Surrogate-model predictions

zinc-blende SiC, B-on-C substitution with S occupying one C site as its nearest neighbour by ML-estimated HSE06 → pair binding energy for a Fermi level at the conduction band's bottom 0.95 eV
cubic BN, empty N lattice site with the Re_B substitutional defect as its nearest neighbour by ML-predicted HSE06 → binding energy (positive if they attract) (Fermi level at the valence band's top) -1.23 eV